These calculated values have been blurred a little, so none is exact

Q: What does approximate HSE06 give for a Ta atom occupying a Hf lattice site complexed with a Si atom occupying a Hf lattice site in HfZrO$_4$ (Pc) (alloy in an ordered configuration) (remark: some electrons of Si_Hf–Ta_Hf(-2) may be the host's own; some electrons of Si_Hf–Ta_Hf(-4) may be the host's own; Si_Hf–Ta_Hf(-4) may not be converged)?
A: The transition level above valence band (-2/-4) is 5.79 eV.

Q: What does approximate HSE06 give for a vacant N site complexed with a Mg atom occupying a Si lattice site in β-Si$_3$N$_4$?
A: The binding energy (positive if they attract) (Mg_Si(-2) + v_N(-1) → Mg_Si–v_N(-3)) is -0.01 eV.

Q: What does approximate HSE06 give for a Zn atom occupying a Ga lattice site complexed with Ga on the Sb site in zincblende GaSb (F$\bar{4}$3m) (remark: Ga_Sb(0) may not be converged)?
A: The binding energy (positive if they attract) (Fermi level at the valence band's top) is 0.27 eV.

Q: What does approximate r2SCAN give for Al migration by the vacancy mechanism in SnO2 (P42/mnm) (rutile, on Sn's site, paired with a vacancy of Sn, charge -5) (remark: The guest and the vacancy have formal charges of one sign, so they may repel, and be kept together only by the definition)?
A: The migration barrier (in all three dimensions) is 1.93 eV.